Rough figures, taken from calculations and perturbed at random

Within approximate HSE06 hybrid DFT, a complex of Li at the Ga position and a F interstitial in wurtzite gallium mononitride (P63mc) (remark: Li_Ga–F_i(0) can rearrange into a lower defect; Li_Ga–F_i can rearrange into a lower defect) is found to have a charge-state transition level (0/−1) referenced to the VBM of 1.42 eV.
A complex of Al at the Hf position and Ca at the Hf position in monoclinic hafnium(IV) oxide was studied in approximate HSE06 hybrid DFT (remark: the host may rearrange around Al_Hf–Ca_Hf(-1)), where its charge-state transition level (−1/−3) under the CBM equals 3.26 eV.
Within approximate HSE06 hybrid DFT, a complex of C at the O position and F at the O position in monoclinic gallium sesquioxide is found to have a charge-state transition level (+1/−1) referenced to the VBM of 3.14 eV.
A complex of Mg at the Si position and a Si-on-C antisite in 4H-carborundum was studied in approximate HSE06 hybrid DFT, where its binding energy of the complex (energy released on pairing) for (Mg_Si–Si_C)′′ from Mg_Si′′ + Si_C^{×} equals -0.36 eV.
A complex of Al at the Hf position and C at the O position in ordered Hf0.5Zr0.5O2 (Pc) (long-range-ordered alloy) was studied in approximate HSE06 hybrid DFT, where its binding energy of the complex (energy released on pairing) for (Al_Hf–C_O)^{×} from Al_Hf′ + C_O^{•} equals 1.23 eV.
Within approximate r2SCAN meta-GGA, La_i migration in ordered crystalline indium gallium zinc oxide (3+ charge state) (remark: In r2SCAN another form that isn't compact lies up to 0.5 eV below the one that the barrier counts from) is found to have a barrier to migration in the [0 1 0] direction of 1.99 eV.
Within approximate HSE06 hybrid DFT, B_i migration in zincblende cadmium(II) telluride (1+ charge state) is found to have a migration barrier for 3D percolation of 0.53 eV.
Within approximate r2SCAN meta-GGA, Al migration by the vacancy mechanism in ZrO2 (P21/c) (monoclinic, on Zr's site, paired with a vacancy of Zr, charge -5) (remark: The guest and the vacancy have formal charges of one sign, so they may repel, and be kept together only by the definition) is found to have a barrier to migration in the [0 0 1] direction of 1.83 eV.
Within approximate r2SCAN meta-GGA, the Sn–vacancy pair moving on the Mo sublattice in bcc molybdenum is found to have a migration barrier for 3D percolation of 1.49 eV.
A complex of La at the Al position and the O vacancy in alpha-aluminum(III) oxide was studied in approximate HSE06 hybrid DFT, where its binding energy of the complex (energy released on pairing) for (La_Al–V_O)^{×} from La_Al^{×} + V_O^{×} equals 1.16 eV.
A complex of the O vacancy and the Zr vacancy in zircon (ZrSiO4) was studied in approximate HSE06 hybrid DFT (remark: v_O–v_Zr(-4) may not be converged), where its charge-state transition level (−2/−4) referenced to the VBM equals 4.02 eV.
Within approximate HSE06 hybrid DFT, a complex of Hf at the Ge position and Si at the Ge position in alpha-quartz germanium(IV) oxide is found to have a binding energy of the complex (energy released on pairing) for neutral pair from neutral constituents of -0.09 eV.
O_i migration in fluorite-type cobalt disilicide was studied in approximate r2SCAN meta-GGA, where its migration barrier for 3D percolation equals 1.32 eV.
Ag_i migration in rhombohedral lanthanum aluminium oxide (2+ charge state, unpaired electrons: 1) was studied in approximate r2SCAN meta-GGA, where its migration barrier for 3D percolation equals 1.78 eV.
S on N's site next to a vacancy of B in BN (F-43m) was studied in approximate HSE06 hybrid DFT, where its binding energy of the complex (energy released on pairing) for (S_N–V_B)′ from S_N^{•} + V_B′′ equals 4.56 eV.
P on Si's site next to interstitial H in alpha-quartz SiO2 (P3221) was studied in approximate HSE06 hybrid DFT, where its binding energy of the complex (energy released on pairing) for (P_Si–H_i)^{×} from P_Si^{•} + H_i′ equals 1.89 eV.